Approximate values from a learned model for known or invented materials

When the (100) surface of Fe4Al3Si in P4/mmm is calculated with ML-r2SCAN, the *H₂O adsorption energy ΔE from r2SCAN is -0.6 eV.

When Ni₆CdAl₄TiLa in Pmn2₁ is calculated with ML-r2SCAN, the estimated energy gap is 0.0 eV.

When Td-MoTe₂/single-layer MoSSe (S side down) is calculated with ML-r²SCAN+rVV10 with HSE06 band edges (remark: this method failed a lab check), the n-type barrier height is 0.4 eV.

We ran ML-r2SCAN on Mo₃Ge in Pm-3n and found that its average linear thermal expansivity at T = 300 K is 6 10⁻⁶/K.

When the InGaAs (31.25% In)–GaAsSb (75% Sb) heterointerface grown on InP(001) is calculated with ML-HSE06 with spin–orbit coupling (remark: this method failed a lab check), the conduction band discontinuity ΔE_c (positive if higher in GaAs₀.₂₅Sb₀.₇₅) is 0.6 eV.

We ran an ML model of a dielectric-dependent hybrid with spin–orbit coupling on BaSn0.75Ti0.25O3/AgNbO3 on Ba0.5Sr0.5ZrO3(001) (remark: this method failed a lab check) and found that its valence band discontinuity ΔE_v (positive if higher in BaSn₀.₇₅Ti₀.₂₅O₃) is -0.9 eV.

When Zn₄SbTe₂Br in I-42m is calculated with ML-r²SCANh, the E_f is -0.5 eV atom⁻¹.

We ran an ML model of a learned potential on Sr₁₉.₇Si₁₉.₂La₂.₉O₄₉.₄N₈.₇ glass and found that its density (d) is 3.9 g/cc.

We ran ML-HSE06 on SnMoS2 in P-6m2 and found that its estimated energy gap is 0.0 eV.

When Sc-Ta-Si-O glass (cation ratio Sc:Ta:Si = 59:26:15) is calculated with ML-r2SCAN (remark: a learned potential made the glass), the E_form is -3.3 eV atom⁻¹.

We ran ML-r2SCAN on ZnBa₂O₃ in P-3m1 and found that its average electron effective mass is 0.6 mₑ.

We ran ML-r²SCAN and HSE06 on Ga₁₀Al₅La₉O₃₆ in P1 and found that its ε_s is 25.

We ran ML-r²SCAN+rVV10 on MgCdIn2Bi2Se4S4 in P63/m (at 300 K) and found that its lattice contribution to thermal conductivity in the isotopically pure limit is 1.1 W m-1 K-1.

When a (0001) slab of V₂CdBa₃O₉ in P6₃/m (from the bulk band edges) is calculated with ML-HSE06, the valence band maximum below the vacuum level is 5.7 eV.

When Sn₆Zr₂TeO₁₈ in C2 is calculated with ML-r2SCAN, the estimated energy gap is 1.8 eV.

When Sn₈TeSe₁₂S₃ in Pm is calculated with ML-r²SCAN+rVV10, the E_f is -0.4 eV atom⁻¹.